Machine-learning estimates, not calculations

According to ML-estimated r2SCAN+rVV10, the cubic ZnSe(110)/monoclinic XeF4(10-2) interface has a separation work of 0.65 J/m^2.

According to ML-estimated r2SCAN+rVV10, Fd-3m YPt2(111) on P6/mmm TiB2(0001) has a separation work of 5.58 J/m^2.

According to ML-estimated r2SCAN+rVV10, Fm-3m Pt(110) on Fm-3m PtIn2(110) has a separation work of 3.26 J/m^2.

According to ML-estimated r2SCAN+rVV10, Fd-3m ScNi2(110) on P4mm PbTiO3(100) (remark: this method failed a lab check: work of separation) has a separation work of 2.93 J/m^2.

At the ML-estimated r2SCAN+rVV10 level, the hexagonal Mg(0001)/hexagonal BaNiO3(10-10) interface (remark: this method failed a lab check: work of separation) shows a separation work of 2.33 J/m^2.

According to ML-estimated r2SCAN+rVV10, Ir(111) on Sc-ended ScB2(0001) (aluminium diboride structure) (remark: this method has passed no lab check, and failed one on pairs that react) has an ideal work of separation (W_sep) of 5.14 J/m^2.

At the ML-estimated r2SCAN+rVV10 level, the cubic Cu3Au(111)/cubic YB12(111) interface shows a separation work of 3.82 J/m^2.

According to ML-estimated r2SCAN+rVV10, the tetragonal SnO2(100)/trigonal BaMg2Sb2(10-11) interface has a separation work of 0.97 J/m^2.

According to ML-estimated r2SCAN+rVV10, the trigonal PtTe2(0001)/cubic Pd(111) interface has a separation work of 2.1 J/m^2.

At the ML-estimated r2SCAN+rVV10 level, the tetragonal SrNb4O6(001)/rhombohedral KDyS2(0001) interface (remark: this method failed a lab check: work of separation) shows a separation work of 0.48 J/m^2.

According to ML-estimated r2SCAN+rVV10, the interface between Mg(0001) and BeAl2O4(100) (remark: this method failed a lab check: a work of adhesion's change between two substrates) has an ideal work of separation (W_sep) of 1.65 J/m^2.

At the ML-estimated r2SCAN+rVV10 level, Fm-3m Al(110) on P-3m1 HfS2(0001) (remark: this method failed a lab check: work of separation) shows a separation work of 0.57 J/m^2.

According to ML-estimated r2SCAN+rVV10, the cubic LuPd(110)/hexagonal YGa2(10-11) interface has a separation work of 2.2 J/m^2.

According to ML-estimated r2SCAN+rVV10, the cubic RuAl(100)/orthorhombic Sr3As4(010) interface (remark: this method failed a lab check: work of separation) has a separation work of 3.57 J/m^2.

At the ML-estimated r2SCAN+rVV10 level, Pbcn Mo2C(101) on Cmc21 BaZnF4(010) (remark: this method failed a lab check: work of separation) shows a separation work of 0.81 J/m^2.

At the ML-estimated r2SCAN+rVV10 level, I4/mmm MoSi2(110) on Pbcn W2C(010) shows a separation work of 4.67 J/m^2.